Ca3Ti on amorphous HfSiO4 with 2 O/nm² between them was studied in ML-DFT-r2SCAN (remark: a learned potential made the glass; this method failed a lab check), where its effective work function equals 3.71 eV.

a film of Sr on a-Al2O3 was studied in ML-DFT-r2SCAN (remark: a learned potential made the glass; this method failed a lab check), where its effective work function equals 3.28 eV.

Within ML-DFT-r2SCAN, a film of Cd3Au on a-SiO2 (remark: a learned potential made the glass; this method failed a lab check) is found to have an effective work function of 3.90 eV.

Within ML-DFT-r2SCAN, Sr3Ca on amorphous Al2O3 (remark: a learned potential made the glass; this method failed a lab check) is found to have an effective work function of 3.26 eV.

Within ML-DFT-r2SCAN, Ir3Sb on amorphous HfSiO4 (remark: a learned potential made the glass; this method failed a lab check) is found to have an effective work function of 5.01 eV.

Within ML-DFT-r2SCAN, a film of Ag on a-SiO2 (remark: a learned potential made the glass; this method failed a lab check) is found to have an effective work function of 3.95 eV.

a film of VNi on a-SiO2 was studied in ML-DFT-r2SCAN (remark: a learned potential made the glass; this method failed a lab check), where its effective work function equals 4.25 eV.

InW on amorphous Al2O3 was studied in ML-DFT-r2SCAN (remark: a learned potential made the glass; this method failed a lab check), where its effective work function equals 4.12 eV.

a film of Tl3Nb on a-HfO2 was studied in ML-DFT-r2SCAN (remark: a learned potential made the glass; this method failed a lab check), where its effective work function equals 3.87 eV.

a film of Pt3Al on a-ZrO2 was studied in ML-DFT-r2SCAN (remark: a learned potential made the glass; this method failed a lab check), where its effective work function equals 4.77 eV.

Within ML-DFT-r2SCAN, a film of PtTc on a-HfO2 (remark: a learned potential made the glass; this method failed a lab check) is found to have an effective work function of 4.58 eV.

a film of TiMg on a-SiO2 was studied in ML-DFT-r2SCAN (remark: a learned potential made the glass; this method failed a lab check), where its effective work function equals 3.39 eV.

Within ML-DFT-r2SCAN, crystalline ReWN2 on amorphous Al2O3 (remark: a learned potential made the glass; this method failed a lab check) is found to have an effective work function of 4.92 eV.

Within ML-DFT-r2SCAN, a film of Si3Pt on a-SiO2 (remark: a learned potential made the glass; this method failed a lab check) is found to have an effective work function of 4.18 eV.

a film of crystalline Ti3YN4 on a-Al2O3 was studied in ML-DFT-r2SCAN (remark: a learned potential made the glass; this method failed a lab check), where its effective work function equals 3.22 eV.

a film of largely disordered Tl3Ni on a-HfO2 was studied in ML-DFT-r2SCAN (remark: a learned potential made the glass; this method failed a lab check), where its effective work function equals 3.91 eV.

largely disordered La on amorphous ZrO2 was studied in ML-DFT-r2SCAN (remark: a learned potential made the glass; this method failed a lab check), where its effective work function equals 3.56 eV.

Within ML-DFT-r2SCAN, a film of crystalline WZrN2 on a-ZrO2 (remark: a learned potential made the glass; this method failed a lab check) is found to have an effective work function of 4.16 eV.

Within ML-DFT-r2SCAN, a film of GaAg on a-Al2O3 (remark: a learned potential made the glass; this method failed a lab check) is found to have an effective work function of 3.95 eV.

a film of MoRh on a-HfO2, interfacial oxygen 2 nm⁻² was studied in ML-DFT-r2SCAN (remark: a learned potential made the glass; this method failed a lab check), where its effective work function equals 4.42 eV.

Within ML-DFT-r2SCAN, a film of AlMo on a-HfO2 (remark: a learned potential made the glass; this method failed a lab check) is found to have an effective work function of 3.59 eV.

a film of crystalline TaGaC2 on a-Al2O3, interfacial oxygen 7 nm⁻² was studied in ML-DFT-r2SCAN (remark: a learned potential made the glass; this method failed a lab check), where its effective work function equals 4.54 eV.

Within ML-DFT-r2SCAN, a film of W3Ta on a-HfO2 (remark: a learned potential made the glass; this method failed a lab check) is found to have an effective work function of 3.81 eV.

Within ML-DFT-r2SCAN, a film of crystalline IrTa on a-SiO2 (remark: a learned potential made the glass; this method failed a lab check) is found to have an effective work function of 4.33 eV.

Within ML-DFT-r2SCAN, a film of crystalline HfTiN2 on a-ZrO2 (remark: a learned potential made the glass; this method failed a lab check) is found to have an effective work function of 3.54 eV.

a film of SnCu on a-HfO2 was studied in ML-DFT-r2SCAN (remark: a learned potential made the glass; this method failed a lab check), where its effective work function equals 4.34 eV.

Within ML-DFT-r2SCAN, a film of Ca3Pt on a-SiO2 (remark: a learned potential made the glass; this method failed a lab check) is found to have an effective work function of 2.96 eV.

a film of CoTc on a-HfSiO4 was studied in ML-DFT-r2SCAN (remark: a learned potential made the glass; this method failed a lab check), where its effective work function equals 4.46 eV.

Within ML-DFT-r2SCAN, a film of CrHf on a-HfO2 (remark: a learned potential made the glass; this method failed a lab check) is found to have an effective work function of 3.55 eV.

a film of crystalline MoTaN2 on a-Al2O3 was studied in ML-DFT-r2SCAN (remark: a learned potential made the glass; this method failed a lab check), where its effective work function equals 4.86 eV.

a film of WPd on a-SiO2 was studied in ML-DFT-r2SCAN (remark: a learned potential made the glass; this method failed a lab check), where its effective work function equals 4.45 eV.

a film of Be3Zn on a-SiO2 was studied in ML-DFT-r2SCAN (remark: a learned potential made the glass; this method failed a lab check), where its effective work function equals 3.84 eV.